Estimates, from a fitted model

For each compound: ML-estimated melting temperature [K]; ML-estimated volume per atom [Å³]; ML-estimated characteristic Debye temperature [K]; ML-estimated shear modulus G [GPa]
SrCdGeSe4, 1166, 27.6, 203, 18
Er26Si9Ru8, 1586, 22.5, 234, 43
Cs4ZnSn3Se9, 961, 34.3, 137, 9
Eu3Cd3Ga3Sb2S15, 1214, 23.4, 238, 21
AgY(AsSe3)2, 917, 24.7, 193, 17
Na8SnS6, 1150, 22.9, 291, 15
Cs2TlZn3Cl11, 624, 29.4, 146, 6.7
Gd2.94Nd0.06Ga5O12, 2030, 11.89, 508, 80
Ti2.27Mn0.73, 1580, 15.77, 380, 48
ZrNiSi (Pnma, no. 62), 2044, 14.95, 513, 100
CaMgTi2O6, 1979, 10.60, 667, 100
ScCoO3, 1990, 9.44, 616, 110
Zn3Mo2S9 (P21/m, no. 11), 1141, 22.6, 245, 16
CsP, 909, 35.5, 144, 7.5
NaO6Pb2Re, 1034, 15.06, 213, 22
FeSn2Ir, 1433, 18.29, 255, 56
Zr2I7, 805, 39.2, 119, 7.6
NiFeGeO4 (Pnma, no. 62), 1594, 10.80, 479, 57
NaNdAl2Te5, 1139, 30.6, 178, 15
Ir0.89Pt0.11, 2472, 14.23, 364, 180
Br3N, 249, 29.6, 121, 5.0
Cs2Sn3As2S10, 847, 28.1, 188, 12
Cu0.99Cd0.01Br2, 585, 25.7, 140, 7.3
CoMo3P6, 1669, 14.27, 567, 120
ScBr3, 1009, 30.5, 165, 10
CoTe, 1293, 17.90, 266, 43
DyCr2, 1568, 17.73, 267, 33
GeCl2, 415, 26.0, 184, 9